Estimated by a model fitted to DFT

{"compound": "α-Al2O3", "system": "complex of Ag replacing an Al atom and interstitial C", "method": "surrogate HSE06", "remark": "shallow levels aren't counted", "+2/0 thermodynamic level below the CBM [eV]": 5.41}
{"compound": "diamond", "system": "nearest-neighbor pair of a Mg_C substitution and a Ga_C substitution", "method": "ML-estimated HSE06", "remark": "shallow levels aren't counted", "0/-1 level below the conduction band minimum [eV]": 3.62}